Surrogate-model predictions

ML-estimated r²SCAN+rVV10 run on P-31m Ta2N(11-2-1) on I4/mmm Pa(110) finished: separation work = 4.23 J/m^2
ML-estimated r²SCAN+rVV10 run on P6422 TaSi2(0001) on P21/c As2Se3(010) (remark: this method failed a lab check: work of separation) finished: separation work = 0.96 J/m^2
ML-estimated r²SCAN+rVV10 run on rhombohedral Bi₄Se₃ (0001) on top of hexagonal Si₃N₄ (10-10) (remark: this method failed a lab check: work of separation) finished: separation work = 0.97 J/m^2
ML-estimated r²SCAN+rVV10 run on cubic Mo₃Si (100) on top of tetragonal RbAlF₄ (111) (remark: this method failed a lab check: work of separation) finished: separation work = 0.63 J/m^2
ML-estimated r²SCAN+rVV10 run on hexagonal Pd₂Ge (10-10) on top of monoclinic ScNbO₄ (11-1) (remark: this method failed a lab check: work of separation) finished: separation work = 0.92 J/m^2
ML-estimated r²SCAN+rVV10 run on cubic Cu (110) on top of cubic Mo₃Ga (111) finished: separation work = 4.16 J/m^2
ML-estimated r²SCAN+rVV10 run on Pm-3m RbAu(110) on Pm-3m PbTiO3(100) finished: separation work = 0.75 J/m^2
ML-estimated r²SCAN+rVV10 run on Mo(110) on B-ended W2B(001) (CuAl2 structure) (remark: this method has passed no lab check, and failed one on pairs that react) finished: ideal work of separation (W_sep) = 5.4 J/m^2
ML-estimated r²SCAN+rVV10 run on tetragonal TiAl₃ (001) on top of tetragonal BiOF (001) (remark: this method failed a lab check: work of separation) finished: separation work = 1.53 J/m^2
ML-estimated r²SCAN+rVV10 run on P6/mmm TaB2(0001) on Fm-3m Co2FeAl(110) finished: separation work = 5.01 J/m^2
ML-estimated r²SCAN+rVV10 run on P-6m2 ZrTe(11-20) on R3c LiTaO3(11-20) (remark: this method failed a lab check: work of separation) finished: separation work = 1.32 J/m^2
ML-estimated r²SCAN+rVV10 run on orthorhombic PbZrO₃ (001) on top of cubic RbGeI₃ (100) finished: separation work = 0.6 J/m^2